Properties predicted by machine learning for materials that may not exist.

[ML-r²SCAN] Gd3InO6 (space group R-3), (0001) slab: ionization potential = 4.9 eV